## Y5Be6Al7N16 in Fmmm
ML-r2SCANh results
static dielectric constant: 16.6

## CaZnBaF6 in P-31c, trigonal
ML-r2SCAN and HSE06 results
static dielectric constant: 8.4

## Pb3Ga4Al6HfO20 in C2/m, monoclinic
ML-r2SCAN results
static dielectric constant: 18.6

## C8H6BrN3O2 in P-1, triclinic
ML-HSE06 results
static dielectric constant: 4.23